Surrogate-model predictions

## InGaZnO4 in P2/m, #10, Nb_Zn-As_O pair, an ordered alloy
ML-estimated HSE06 results
remark: shallow levels aren't counted
E_CBM - E(+8/+6): 2.68 eV

## A-type La2O3, O_La-Al_La pair
estimated HSE06 results
remark: shallow levels aren't counted
E_CBM - E(-1/-3): 1.88 eV

## β-Si3N4, V_Si-Zn_Si pair
estimated HSE06 results
remark: shallow levels aren't counted
E_CBM - E(+1/0): 5.56 eV

## rhombohedral LaAlO3, Ga_O-B_La pair
ML-predicted HSE06 results
remark: shallow levels aren't counted
E_CBM - E(+5/+3): 3.52 eV

## ordered Hf0.5Zr0.5O2 in Pc, #7, N_O-As_O pair, an ordered alloy
ML-HSE06 results
remark: shallow levels aren't counted
E_CBM - E(+6/+4): 4.23 eV

## h-BN in P63/mmc, #194, Zr_B-F_N pair
ML-HSE06 results
remark: shallow levels aren't counted
E_CBM - E(+1/-1): 1.85 eV

## GaN, N_i-Li_Ga pair
ML-estimated HSE06 results
remark: shallow levels aren't counted
E_CBM - E(+2/+1): 2.63 eV

## diamond cubic Si in Fd-3m, Y on Si's site next to interstitial Cu
ML-predicted HSE06 results
remark: shallow levels aren't counted
E_CBM - E(+1/0): 0.86 eV

## zinc-blende GaAs, Br on As's site next to N on As's site
ML-predicted HSE06 results
remark: shallow levels aren't counted
E_CBM - E(+2/0): 0.38 eV

## bixbyite In2O3 in Ia-3, #206, Si_O-Nb_In pair
ML-estimated HSE06 results
remark: shallow levels aren't counted
E_CBM - E(+4/+2): 1.21 eV